At the ML-DFT (r2SCAN) level, hexagonal Mg<sub>2</sub>WN<sub>6</sub> (P6/mmm, no. 191) shows an average sound velocity of 4.27 km s⁻¹.
According to ML-DFT (r2SCAN), hexagonal rhodium monogermanide (P6<sub>3</sub>/mmc, no. 194) has a real part of the dielectric function at 633 nm of -4.1.
According to ML-DD-r2SCANH with spin-orbit coupling, SnTe2 (Fdd2) has a DD-r2SCANH minimum direct gap minus fundamental gap of 0.041 eV.
According to ML-DFT (r2SCAN), Li2Ca2Mg2Al5 (Fmmm) has a product of bulk resistivity and mean free path (ρ<sub>0λ</sub>) along the optimal axis of 18.1 ×10⁻¹⁶ Ω m².
According to ML-DFT (r2SCAN), LaMgPd4Al2 (P-6m2) has a characteristic Debye temperature Θ of 275 K.
According to ML-r2SCAN+U, trigonal Na<sub>2</sub>Li<sub>3</sub>Fe<sub>5</sub>O<sub>10</sub> (P-3, no. 147) has a modulus of hydrostatic compression of 130 GPa.
According to ML-DFT (r2SCAN), monoclinic AgCoSe<sub>4</sub> (P2/m, no. 10) has a luminous transmittance of a 10 nm thick film of 26.7 %.
At the ML-DFT (r2SCAN) level, V8Sn2C3N3 (P63mc) shows an elastic constant C<sub>11</sub> of 370 GPa.